{"compound": "Ca₂P₂Se₆", "space_group": "P2₁/c, no. 14", "method": "ML-r2SCAN+rVV10", "lattice contribution to the thermal conductivity at 300 K (directional average, single isotope per element, r2SCAN + BTE) [W m⁻¹ K⁻¹]": 1.0}
{"compound": "Mg₅Al₂Te₈", "space_group": "C2, no. 5", "system": "temperature: 300", "method": "ML-r2SCAN+rVV10", "lattice contribution to the thermal conductivity at 300 K (directional average, single isotope per element, r2SCAN + BTE) [W m⁻¹ K⁻¹]": 4}
{"compound": "FeSO3", "space_group": "R-3", "system": "at 300 K", "method": "ML-r2SCAN+U", "monoisotopic lattice thermal conductivity [W m⁻¹ K⁻¹]": 2.4}
{"compound": "Cu₂Pa₄O₁₁", "space_group": "C2/c, no. 15", "system": "at T = 300 K", "method": "ML-r2SCAN+U", "monoisotopic lattice thermal conductivity [W m⁻¹ K⁻¹]": 1.7}
{"compound": "NiWSbO₆", "space_group": "P4₂nm, no. 102", "system": "at T = 300 K", "method": "ML-r2SCAN+U", "monoisotopic lattice thermal conductivity [W m⁻¹ K⁻¹]": 16}
{"compound": "MgTmScO₄", "space_group": "Imma, no. 74", "system": "at T = 300 K", "method": "ML-r2SCAN+U", "monoisotopic lattice thermal conductivity [W m⁻¹ K⁻¹]": 16}
{"compound": "GaMnSbO₆", "space_group": "P312, no. 149", "system": "at T = 300 K", "method": "ML-r2SCAN+U", "monoisotopic lattice thermal conductivity [W m⁻¹ K⁻¹]": 18}
{"compound": "Mg2SrZnSe4", "space_group": "I-42m", "method": "ML-r2SCAN", "lattice contribution to the thermal conductivity at 300 K (directional average, single isotope per element, r2SCAN + BTE) [W m⁻¹ K⁻¹]": 2.7}
{"compound": "Mg2CdSb2", "space_group": "P3m1", "system": "at 300 K", "method": "ML-r2SCAN", "monoisotopic lattice thermal conductivity [W m⁻¹ K⁻¹]": 0.8}
{"compound": "Li₂Al₂TeW₃O₁₆", "space_group": "P1̄, no. 2", "system": "at T = 300 K", "method": "ML-r2SCAN+U", "monoisotopic lattice thermal conductivity [W m⁻¹ K⁻¹]": 4}
{"compound": "Ca2MnCd2Ge5O16", "space_group": "R3m", "system": "at 300 K", "method": "ML-r2SCAN", "monoisotopic lattice thermal conductivity [W m⁻¹ K⁻¹]": 4}
{"compound": "Rb₄In₃Te₁₅Mo₂S₁₁", "space_group": "Immm, no. 71", "system": "temperature: 300", "method": "ML-r2SCAN", "lattice contribution to the thermal conductivity at 300 K (directional average, single isotope per element, r2SCAN + BTE) [W m⁻¹ K⁻¹]": 0.30}